compound	method	remark	result
Si0.09375Ge0.90625/Si0.65625Ge0.34375 heterojunction (substrate: GaAs(001))	ML-HSE06 with spin–orbit coupling	this method failed a lab check	valence band lineup (Si0.09375Ge0.90625 measured from Si0.65625Ge0.34375) 0.35 eV
GaAs0.75P0.25/AlAs heterojunction (substrate: GaAs(001))	ML-HSE06 with spin–orbit coupling	this method failed a lab check	valence band lineup (GaAs0.75P0.25 measured from AlAs) 0.52 eV
InAs0.875Sb0.125/GaAs0.875Sb0.125 on InP(001)	ML-HSE06 with spin–orbit coupling	this method failed a lab check	valence band lineup (InAs0.875Sb0.125 measured from GaAs0.875Sb0.125) 0.08 eV
In0.125Ga0.875As/In0.625Ga0.375P heterojunction (substrate: AlP0.8125Sb0.1875(001))	ML-HSE06 with spin–orbit coupling	this method failed a lab check	valence band lineup (In0.125Ga0.875As measured from In0.625Ga0.375P) 0.48 eV
In0.25Ga0.75As0.125Sb0.875/In0.1875Al0.75Ga0.0625As0.5Sb0.5 heterojunction (substrate: GaSb(001))	ML-HSE06 with spin–orbit coupling	this method failed a lab check	valence band lineup (In0.25Ga0.75As0.125Sb0.875 measured from In0.1875Al0.75Ga0.0625As0.5Sb0.5) 0.53 eV
GaAs/In0.25Al0.75As0.5Sb0.5 heterojunction (substrate: InP0.75Sb0.25(110))	ML-HSE06 with spin–orbit coupling	this method failed a lab check	valence band lineup (GaAs measured from In0.25Al0.75As0.5Sb0.5) 0.20 eV
GaAs/In0.5Al0.125Ga0.375P heterojunction (substrate: AlP0.8125Sb0.1875(001))	ML-HSE06 with spin–orbit coupling	this method failed a lab check	valence band lineup (GaAs measured from In0.5Al0.125Ga0.375P) 0.55 eV
In0.1875Al0.8125As0.125P0.875/Si0.90625Ge0.09375 heterojunction (substrate: AlP0.8125Sb0.1875(001))	ML-HSE06 with spin–orbit coupling	this method failed a lab check	valence band lineup (In0.1875Al0.8125As0.125P0.875 measured from Si0.90625Ge0.09375) -0.70 eV
In0.5625Ga0.4375As/Zn0.3125Cd0.6875S0.9375Se0.0625 on Ge(001)	ML-HSE06 with spin–orbit coupling	this method failed a lab check	valence band lineup (In0.5625Ga0.4375As measured from Zn0.3125Cd0.6875S0.9375Se0.0625) 1.52 eV
In0.5625Al0.4375As/In0.5625Ga0.4375As0.5625P0.4375 heterojunction (substrate: InP(001))	ML-HSE06 with spin–orbit coupling	this method failed a lab check	valence band lineup (In0.5625Al0.4375As measured from In0.5625Ga0.4375As0.5625P0.4375) -0.10 eV
AlSb/In0.5Al0.3125Ga0.1875As on In0.125Al0.875Sb(001)	ML-HSE06 with spin–orbit coupling	this method failed a lab check	valence band lineup (AlSb measured from In0.5Al0.3125Ga0.1875As) 0.06 eV
Si0.25Ge0.75/Si0.96875Sn0.03125 on Si0.5Ge0.5(001)	ML-HSE06 with spin–orbit coupling	this method failed a lab check	valence band lineup (Si0.25Ge0.75 measured from Si0.96875Sn0.03125) 0.49 eV
CdSe/In0.25Al0.75As heterojunction (substrate: GaAs(001))	ML-HSE06 with spin–orbit coupling	this method failed a lab check	valence band lineup (CdSe measured from In0.25Al0.75As) -0.37 eV
In0.75Al0.25As/In0.8125Al0.1875As0.875P0.125 heterojunction (substrate: GaSb(001))	ML-HSE06 with spin–orbit coupling	this method failed a lab check	valence band lineup (In0.75Al0.25As measured from In0.8125Al0.1875As0.875P0.125) 0.01 eV
Al0.625Ga0.375As0.5Sb0.5/In0.1875Ga0.8125As heterojunction (substrate: InP(001))	ML-HSE06 with spin–orbit coupling	this method failed a lab check	valence band lineup (Al0.625Ga0.375As0.5Sb0.5 measured from In0.1875Ga0.8125As) 0.00 eV
Cd0.125Mg0.875Se/In0.5625Ga0.4375As0.625Sb0.375 heterojunction (substrate: InAs(001))	ML-HSE06 with spin–orbit coupling	this method failed a lab check	valence band lineup (Cd0.125Mg0.875Se measured from In0.5625Ga0.4375As0.625Sb0.375) -1.86 eV
In0.4375Al0.5625As/AlAs0.5625Sb0.4375 heterojunction (substrate: InP(001))	ML-HSE06 with spin–orbit coupling	this method failed a lab check	valence band lineup (In0.4375Al0.5625As measured from AlAs0.5625Sb0.4375) -0.23 eV
Si0.09375Ge0.90625/Ge0.9375Sn0.0625 heterojunction (substrate: GaAs(001))	ML-HSE06 with spin–orbit coupling	this method failed a lab check	valence band lineup (Si0.09375Ge0.90625 measured from Ge0.9375Sn0.0625) -0.22 eV
In0.125Al0.875As0.75P0.25/Al0.1875Ga0.8125As heterojunction (substrate: Si0.25Ge0.75(001))	ML-HSE06 with spin–orbit coupling	this method failed a lab check	valence band lineup (In0.125Al0.875As0.75P0.25 measured from Al0.1875Ga0.8125As) -0.46 eV
In0.25Al0.75N/AlN on Al0.1875Ga0.8125N(0001)	ML-HSE06 with spin–orbit coupling	this method failed a lab check	valence band lineup (In0.25Al0.75N measured from AlN) 0.39 eV
In0.625Ga0.375As/In0.25Al0.75As heterojunction (substrate: In0.375Al0.625As(001))	ML-HSE06 with spin–orbit coupling	this method failed a lab check	valence band lineup (In0.625Ga0.375As measured from In0.25Al0.75As) 0.45 eV
In0.375Ga0.625As0.8125Sb0.1875/Al0.4375Ga0.5625As heterojunction (substrate: GaAs(001))	ML-HSE06 with spin–orbit coupling	this method failed a lab check	valence band lineup (In0.375Ga0.625As0.8125Sb0.1875 measured from Al0.4375Ga0.5625As) 0.70 eV
GaAs0.8125Sb0.1875/MgS0.75Te0.25 heterojunction (substrate: GaAs(001))	ML-HSE06 with spin–orbit coupling	this method failed a lab check	valence band lineup (GaAs0.8125Sb0.1875 measured from MgS0.75Te0.25) 1.45 eV
In0.375Ga0.625As0.375P0.625/Al0.25Ga0.75As0.8125P0.1875 heterojunction (substrate: GaAs(001))	ML-HSE06 with spin–orbit coupling	this method failed a lab check	valence band lineup (In0.375Ga0.625As0.375P0.625 measured from Al0.25Ga0.75As0.8125P0.1875) -0.03 eV